According to ML-r²SCAN+rVV10, a (101)-oriented surface of BiSe2 (P2_1, No. 4) (from the bulk band edges) has an electron affinity of 4.51 eV.